Q: What does ML-r2SCAN+rVV10 give for amorphous Y<sub>0.44</sub>Si<sub>0.44</sub>B<sub>0.12</sub>O<sub>x</sub> (remark: a learned potential made the glass)?
A: The formation energy per atom is -3.34 eV atom⁻¹.

Q: What does ML-r2SCAN+rVV10 give for the (1-21) surface plane of VO(SbO<sub>4</sub>) (P-1)?
A: The ionization energy is 8.28 eV.

Q: What does ML-r2SCAN+rVV10 give for C<sub>6</sub>BrClF<sub>4</sub> (P2<sub>1</sub>/c)?
A: The ΔH<sub>f</sub> is -0.57 eV atom⁻¹.

Q: What does ML-HSE06, on the structure from r2SCAN+U give for Zn<sub>15</sub>Ni<sub>15</sub>Ge<sub>4</sub>O<sub>38</sub> (P-31m)?
A: The electronic contribution to the dielectric constant is 4.30.

Q: What does ML-r2SCAN meta-GGA give for CuNbO<sub>3</sub>F (P-1) (at a temperature of 300 K)?
A: The phonon thermal conductivity of the isotopically pure crystal is 7.0 W/(m·K).

Task: estimate the ML-r2SCAN meta-GGA result for Sc<sub>5</sub>TaC<sub>4</sub> (C2).
Answer: ΔH<sub>f</sub> -0.68 eV atom⁻¹

Task: estimate the ML-r2SCAN meta-GGA result for MnFeAl<sub>3</sub>Sn (Amm2).
Answer: ΔH<sub>f</sub> -0.10 eV atom⁻¹

Q: What does ML-r2SCAN meta-GGA give for SiO<sub>2</sub>/HfO<sub>2</sub> (amorphous, oxide dipole layer with P/Ti = 75/25) (remark: a learned potential made the glass; this method failed a lab check; the HfO2 is largely crystalline)?
A: The threshold voltage shift is -0.424 V.

Task: estimate the ML model of a learned potential result for amorphous Ga–As–Se–S (28 at.% Ga, 11 at.% As, 43 at.% Se and 18 at.% S).
Answer: mass density (ρ) 4.17 g/cm3

Q: What does ML-r2SCAN meta-GGA give for Si<sub>4</sub>O<sub>5</sub>(PO<sub>4</sub>)<sub>2</sub> (P1)?
A: The ΔH<sub>f</sub> is -2.74 eV atom⁻¹.

Q: What does ML-r2SCAN meta-GGA give for a neutral missing Ga atom (VGa) in ordered CuIn<sub>0.5</sub>Ga<sub>0.5</sub>S<sub>2</sub> (I-4) (in the gallium-rich limit)?
A: The formation energy is 3.31 eV.

Q: What does ML-HSE06 + SOC give for AlAs0.875P0.125/In0.0625Al0.25Ga0.6875Sb on In0.48Ga0.52As(001) (remark: this method failed a lab check)?
A: The valence band discontinuity ΔE<sub>v</sub> (positive if higher in AlAs<sub>0.875</sub>P<sub>0.125</sub>) is -1.28 eV.